Values estimated by a neural network for materials that may not exist (not first-principles results):

When amorphous Sb77Sr19La4 oxynitride with 23% N is calculated with ML-DFT (r2SCAN) (remark: a learned potential made the glass), the formation energy is -1.7 eV/atom.

We ran ML-DFT (r2SCAN) on Si0.52Mg0.25Sr0.23O1.52 glass (remark: a learned potential made the glass) and found that its formation energy is -3.0 eV/atom.

When Si0.49Sc0.29Mg0.22O1.635 glass is calculated with ML-DFT (r2SCAN) (remark: a learned potential made the glass), the formation energy is -3.1 eV/atom.

When Ge16Se50Te34 glass is calculated with ML-r2SCAN+D3 (remark: a learned potential made the glass), the formation energy is 0.0 eV/atom.